Estimates, from a fitted model

# ML-estimated elastic constant C33 [GPa]; ML-estimated thermal conductivity λ [W/(m K)]; ML-estimated Debye temperature [K]; ML-estimated enthalpy of formation [eV atom⁻¹]
Sr(HO)2, 35.5, 8.1, 340, -2.01
CdAg2O2, 172, 1.86, 200, -0.62
Pr0.98Mg0.0061Zn0.0039Ca0.01CO3, 145, 1.89, 410, -2.74
Mn2.69Sn1.31, 148, 7.0, 280, -0.07
Cs3AsSe3, 33.4, 0.52, 120, -1.10
Sr3Eu4O9, 191, 3.01, 350, -3.32
ReSn2, 231, 13.5, 280, 0.06
HfP, 319, 22.8, 350, -1.44